To the reader: each result here is what a machine-learned model estimates the named functional would give, not a calculation or measurement. Some random noise has been added.

The binding energy (positive if they attract) (between neutral defects) obtained with surrogate HSE06 for Y on Ge's site next to interstitial Nb in alpha-quartz GeO2 (P3121) is about 6.07 eV.
Using surrogate r2SCAN, we find that the relaxed film-substrate work of separation for the interface between nickel(001) and tetragonal zirconia-type hafnium oxide (101) containing 7.8 atoms of C per square nanometre (remark: not checked against measurements) is 0.5 J/m².
Applied to an interface between TaRh3 and silicon(110) containing the O_i defect (remark: an idealized interface), surrogate r2SCAN gives the interfacial segregation energy (energy at the preferred interface site, taking the semiconductor interior as zero) as 0.1 eV.
Surrogate r2SCAN predicts the segregation energy (final minus initial energy as the dopant leaves the semiconductor interior for the best interface site) for the nickel monosilicide/germanium(100) heterointerface hosting interstitial Cr (remark: an idealized interface) to be -2.1 eV.
We consider Se substituting for Si placed at the a-Ba0.8La0.2O1.1-on-silicon(100) interface (remark: an idealized interface; a learned potential made the glass), for which the surrogate r2SCAN best-site segregation energy is -1.2 eV.
The entry for the lead(001)-on-palladium silicide (10-11) interface carrying 9.4 Cl atoms per square nanometre (remark: not checked against measurements) records the surrogate r2SCAN work of separation after relaxation as 0.4 J/m².
The short answer is that the surrogate HSE06 pair binding energy (positive if bound) for neutral pair from neutral constituents for the Ba–W complex (Ba$_\text{Si}$–W$_\text{Si}$) in diamond cubic Si (Fd$\bar{3}$m, #227) is 2.5 eV.
System: the Mo-Mn pair (Moᵢ–Mn_Ge) in diamond-cubic Ge (Fd3̄m); functional: surrogate HSE06; pairing energy (> 0 is attractive) for neutral pair from neutral constituents: about 2.7 eV.
With the surrogate r2SCAN functional, the best-site segregation energy for a single vanadium interstitial at the silicon(110) face beneath a layer of Hf2Ga3 (remark: an idealized interface) works out to -3.7 eV.
For the relaxed separation energy per unit area for iridium(111) deposited over an amount of Cl equivalent to 3/4 ML on V-ended vanadium diboride (0001) (remark: this method has passed no lab check, and failed one on pairs that react), the surrogate r2SCAN+rVV10 value is 0.5 J/m².
As for Bi on O's site next to Y on Al's site in α-Al2O3 (R-3c), the E_bind (positive if bound) for neutral defects with surrogate HSE06 comes out at about -0.07 eV.
Question: For nickel(001)/TiO2-ended strontium titanate (001) with 0.15 ML of S between film and substrate (remark: this method failed a lab check: a work of adhesion's change between two substrates), what is the relaxed work of separation (impurity left on the energetically preferred surface) in surrogate r2SCAN+rVV10? Answer: 0.6 J/m².
System: vanadium(110) bonded to lanthanum indate (100) with 4.3e14 N atoms per square centimetre in between (remark: not checked against measurements); functional: surrogate r2SCAN; separation energy per unit area (after relaxation, impurity kept on the side that minimizes the energy): 2.6 J/m².
